Q: What does ML-r2SCAN+rVV10 give for Rh(111) on Ca-ended CaZrO3(010) (orthorhombic perovskite structure) (remark: this method failed a lab check)?
A: The work of adhesion Wad (at most 2γ_metal) is 1.32 J/m^2.

Q: What does ML-r2SCAN+rVV10 give for Nb(110) on YTaO4(−111) (M′-fergusonite structure) (remark: this method failed a lab check)?
A: The work of adhesion Wad (at most 2γ_metal) is 1.82 J/m^2.